Calculated results with some random noise added

approximate HSE06 hybrid DFT run on wurtzite gallium(III) nitride, defect pair of Al at the Ga position and Ge at the Ga position finished: complex binding energy for Al_Ga[0] + Ge_Ga[+1] → (Al_Ga-Ge_Ga)[+1] (energy cost of separating the pair) = 0.14 eV
approximate HSE06 hybrid DFT run on carbon (Fd-3m, #227), defect pair of Mg at a substitutional site and Si at a substitutional site finished: complex binding energy for Mg_C[−2] + Si_C[0] → (Mg_C-Si_C)[−2] (energy cost of separating the pair) = -1.71 eV
approximate HSE06 hybrid DFT run on beta-silicon nitride (P6_3/m, #176), defect pair of a Si-on-N antisite defect and the H interstitial finished: complex binding energy for Si_N[−1] + H_i[−1] → (Si_N-H_i)[−2] (energy cost of separating the pair) = -0.52 eV
approximate HSE06 hybrid DFT run on 4H-silicon carbide, defect pair of F at the C position and Ge at the Si position finished: complex binding energy for F_C[+1] + Ge_Si[0] → (F_C-Ge_Si)[+1] (energy cost of separating the pair) = 0.56 eV
approximate HSE06 hybrid DFT run on baddeleyite (zirconium dioxide), defect pair of Nb at the Zr position and Y at the Zr position finished: complex binding energy for Fermi level at the conduction band minimum (energy cost of separating the pair) = 0.22 eV
approximate HSE06 hybrid DFT run on wurtzite zinc(II) oxide (P6_3mc, #186), defect pair of Cl at the O position and Mg at the Zn position finished: complex binding energy for Cl_O[+1] + Mg_Zn[0] → (Cl_O-Mg_Zn)[+1] (energy cost of separating the pair) = 0.05 eV
approximate HSE06 hybrid DFT run on ordered Hf0.5Zr0.5O2 (Pc, #7), defect pair of Al at the Hf position and Al at the Zr position, an ordered alloy (remark: the host may rearrange around Al_Hf–Al_Zr(0)) finished: complex binding energy for neutral defects (energy cost of separating the pair) = 1.02 eV
approximate HSE06 hybrid DFT run on ZrSiO4 (I41/amd), P on Si's site next to a vacancy of Si (remark: P_Si–v_Si can rearrange into a lower defect; v_Si can rearrange into a lower defect) finished: complex binding energy for P_Si[+1] + V_Si[−4] → (P_Si-V_Si)[−3] (energy cost of separating the pair) = 1.33 eV
approximate HSE06 hybrid DFT run on monoclinic hafnia (P2_1/c, #14), defect pair of Mg at the Hf position and Sc at the Hf position finished: complex binding energy for neutral defects (energy cost of separating the pair) = 0.93 eV
approximate HSE06 hybrid DFT run on bixbyite indium(III) oxide (Ia-3, #206), defect pair of Hf at the In position and N at the O position finished: complex binding energy for Hf_In[+1] + N_O[0] → (Hf_In-N_O)[+1] (energy cost of separating the pair) = 0.14 eV
approximate HSE06 hybrid DFT run on monoclinic gallium(III) oxide, defect pair of F at the O position and N at the O position finished: complex binding energy for Fermi level in the middle of the gap (energy cost of separating the pair) = 0.64 eV
approximate HSE06 hybrid DFT run on theta-Al2O3 (C2/m), Mg on Al's site next to Si on Al's site finished: complex binding energy for Fermi level in the middle of the gap (energy cost of separating the pair) = 0.58 eV
approximate HSE06 hybrid DFT run on rhombohedral LAO, defect pair of Mg at the Al position and Si at the Al position finished: complex binding energy for Fermi level at the valence band maximum (energy cost of separating the pair) = -0.04 eV
approximate HSE06 hybrid DFT run on cubic indium(III) phosphide (F-43m, #216), defect pair of Cd at the In position and a P monovacancy finished: complex binding energy for Cd_In[−1] + V_P[+1] → (Cd_In-V_P)[0] (energy cost of separating the pair) = 0.66 eV
approximate HSE06 hybrid DFT run on zinc-blende SiGe (F-43m), As on Si's site next to C on Si's site, an ordered alloy (remark: As_Si–C_Si(+1) can rearrange into a lower defect; C_Si(0) can rearrange into a lower defect) finished: complex binding energy for As_Si[+1] + C_Si[0] → (As_Si-C_Si)[+1] (energy cost of separating the pair) = -0.05 eV
approximate HSE06 hybrid DFT run on diamond cubic silicon (Fd-3m, #227), defect pair of Bi at a substitutional site and Sb at a substitutional site finished: complex binding energy for Fermi level in the middle of the gap (energy cost of separating the pair) = -0.65 eV